amorphous Zn71Sn26C3 oxide by ML-r2SCAN+rVV10 (remark: a learned potential made the glass) -> density (d) 5.93 g/cm^3
amorphous Hf69Ni21In10 oxide by ML-r2SCAN+rVV10 (remark: a learned potential made the glass) -> density (d) 8.84 g/cm^3